Formula; Functional; Remark; Estimated Tauc gap [eV]
amorphous Si24Ge16Se60; ML-r2SCAN with HSE06's shift; "a learned potential made the glass; this method failed a lab check"; 1.85
melt-quenched amorphous Si0.69W0.31O0.55N1.17; ML-r2SCAN with HSE06's shift; "a learned potential made the glass; this method failed a lab check"; 3.34
melt-quenched amorphous Sc0.49Hf0.4Al0.11O1.53N0.11; ML-r2SCAN with HSE06's shift; "a learned potential made the glass; this method failed a lab check"; 4.53
melt-quenched amorphous (ZrO2)0.649(TiO2)0.304(La2O3)0.047; ML-r2SCAN with HSE06's shift; "a learned potential made the glass; this method failed a lab check"; 4.42
melt-quenched amorphous (TeO2)0.86(ZnO)0.14; ML-r2SCAN with HSE06's shift; "a learned potential made the glass; this method failed a lab check"; 3.62
a-Zr-Al-W-Y-O (cation ratio Zr:Al:W:Y = 71:14:10:5); ML-r2SCAN with HSE06's shift; "a learned potential made the glass; this method failed a lab check"; 4.43
melt-quenched amorphous (SiO2)0.62(SnO2)0.25(MgO)0.13; ML-r2SCAN with HSE06's shift; "a learned potential made the glass; this method failed a lab check"; 4.29
amorphous Ga72Mg14Al14 oxide; ML-r2SCAN with HSE06's shift; "a learned potential made the glass; this method failed a lab check"; 3.58
amorphous La41Al33Hf26 oxide; ML-r2SCAN with HSE06's shift; "a learned potential made the glass; this method failed a lab check"; 5.64
melt-quenched amorphous Si0.66B0.27Sr0.07O0.72N0.72; ML-r2SCAN with HSE06's shift; "a learned potential made the glass; this method failed a lab check"; 5.02
melt-quenched amorphous (MgO)0.519(Al2O3)0.203(CaO)0.215(B2O3)0.063; ML-r2SCAN with HSE06's shift; "a learned potential made the glass; this method failed a lab check"; 5.03
amorphous Ge55W34Hf11 oxide; ML-r2SCAN with HSE06's shift; "a learned potential made the glass; this method failed a lab check"; 4.42
melt-quenched amorphous Mg0.88Te0.12O0.16N0.64; ML-r2SCAN with HSE06's shift; "a learned potential made the glass; this method failed a lab check"; 2.56
melt-quenched amorphous Ge56Te12Se32 (at.%); ML-r2SCAN with HSE06's shift; "a learned potential made the glass; this method failed a lab check"; 0.52
amorphous Al66Mg27Hf7 oxide; ML-r2SCAN with HSE06's shift; "a learned potential made the glass; this method failed a lab check"; 5.52
melt-quenched amorphous Cu53Se47 (at.%); ML-r2SCAN with HSE06's shift; "a learned potential made the glass; this method failed a lab check"; 1.57